Compound & Space group & System & Method & Remark & Result \\
\hline
SnS & Cmc21 & (010) surface & ML-r²SCAN & - & valence band maximum below the vacuum level 4.78 eV \\
amorphous Y52Al48 oxide & - & - & ML-r2SCAN+rVV10 & a learned potential made the glass & formation energy per atom -3.57 eV atom⁻¹ \\